A fitted model's guesses

ML-r2SCAN gives Sr13MgZr2BRh3 [P-3m1] an estimated E_g of 0.00 eV.
ML-r2SCAN gives Pb6SnMgLi10 [#38] an estimated E_g of 0.00 eV.
ML-r2SCAN predicts that IrGd2Ge3 [#166] has an estimated E_g of 0.00 eV.
ML-r2SCAN gives BeAlSi2Te2S2 [C2/m] an estimated E_g of 1.27 eV.